{"compound": "Ti3Zn3N", "space_group": "Fd-3m, cubic", "system": "(110)-oriented surface", "method": "ML-DFT-r2SCAN", "surface energy per unit area [J/m2]": 2.10}
{"compound": "La4ScSb5", "space_group": "I4/m, tetragonal", "system": "(310)-oriented surface", "method": "ML-DFT-PBEsol", "surface energy per unit area [J/m2]": 0.60}
{"compound": "CsRb2TlAt4", "space_group": "P4/mmm, tetragonal", "system": "(101)-oriented surface", "method": "ML-r²SCAN+rVV10", "surface energy per unit area [J/m2]": 0.20}
{"compound": "CaInSn", "space_group": "P6_3mc, hexagonal", "system": "(10-10)-oriented surface", "method": "ML-DFT-r2SCAN", "surface energy per unit area [J/m2]": 0.73}